1. Sr3ZnAl4O10 (space group Pca21), O vacancy: ML-r²SCAN+rVV10 with HSE06 band edges (remark: further charges may be stable) ε(0/+) − E$_{v}$ 3.0 eV
2. orthorhombic Cr$_{2}$Sr$_{3}$O$_{5}$ (space group Immm, #71), vacant O site (VO): ML-HSE06 (remark: further charges may be stable) ε(0/+) − E$_{v}$ 1.3 eV